Predictions of a model fitted to DFT for possibly hypothetical materials (not first-principles results):

We ran ML-r2SCAN on the neutral $\mathrm{Va_{Ge}}$ defect in Ca2 Ge3 Zn1 (No. 194) (Ge-rich) and found that its energy of formation is 1.54 eV. We ran ML-r2SCAN on the neutral $\mathrm{Va_{Nb}}$ defect in Nb2 O8 Sr3 (No. 166) (Nb-rich) and found that its energy of formation is 13.58 eV. When the neutral $\mathrm{Va_{B}}$ defect in B4 Cl5 N6 Ru6 Y5 (No. 12) (B-rich) is calculated with ML-r2SCAN, the energy of formation is 3.10 eV. When the neutral $\mathrm{Va_{Sn}}$ defect in Sn4 Ti3 (No. 63) (Sn-rich) is calculated with ML-r2SCAN, the energy of formation is 1.18 eV. When the neutral $\mathrm{Va_{Cu}}$ defect in Au1 Cu6 Pt5 (No. 38) (Cu-rich) is calculated with ML-r2SCAN, the energy of formation is 1.09 eV. When the neutral $\mathrm{Va_{Nd}}$ defect in Ag1 Nd3 S7 Si1 (No. 173) (Nd-rich) is calculated with ML-r2SCAN, the energy of formation is 8.81 eV. When the neutral $\mathrm{Va_{Sr}}$ defect in B4 O13 Sr7 (No. 15) (Sr-rich) is calculated with ML-r2SCAN, the energy of formation is 8.53 eV. When the neutral $\mathrm{Va_{In}}$ defect in In2 La1 Y1 Zn2 (No. 164) (In-rich) is calculated with ML-r2SCAN, the energy of formation is 2.27 eV. When the neutral $\mathrm{Va_{Pd}}$ defect in In1 Pd2 Tm2 (No. 127) (Pd-rich) is calculated with ML-r2SCAN, the energy of formation is 1.81 eV. When the neutral $\mathrm{Va_{N}}$ defect in Ca4 Ge1 N4 (No. 2) (N-rich) is calculated with ML-r2SCAN, the energy of formation is 2.31 eV. We ran ML-r2SCAN on the neutral $\mathrm{Va_{O}}$ defect in C$_4$HBr$_2$NO$_2$ (No. 14) (O-rich) and found that its energy of formation is 1.58 eV. We ran ML-r2SCAN on the neutral $\mathrm{Va_{At}}$ defect in At1 Ge1 Ru2 (No. 225) (At-rich) and found that its energy of formation is 1.00 eV.